compound, space group, theory, remark, result
Na2Sn3O7, Pnma, ML-r2SCAN+rVV10, -, formation energy from the elements -1.92 eV atom⁻¹
GaHf on amorphous HfO2, -, ML-r2SCAN, a learned potential made the glass, rigid work of separation 2.45 J/m^2
R-3c Al2O3(01-12) on Fm-3m PrN(100), -, ML-r2SCAN+rVV10 with HSE06 band edges, 4f levels left out, hole barrier from Al₂O₃ into PrN -3.05 eV
BiCu₅InP₆, P4/mmm, ML-r2SCAN, -, shear modulus G 37.5 GPa